# ML estimates for possibly hypothetical materials (not calculations)

ML-DFT (r2SCAN) run on La2ZrO5 [R3m] finished: E_f = -3.7 eV atom⁻¹
ML-DFT (r2SCAN) run on LaCo2Al5 [Immm] finished: E_f = -0.4 eV atom⁻¹
ML-DFT (r2SCAN) run on Sc2Cr4Ga7SiN3 [Cmcm] finished: E_f = -0.6 eV atom⁻¹
ML-DFT (r2SCAN) run on Pd3Cu4Au2 [C2/m] finished: E_f = -0.1 eV atom⁻¹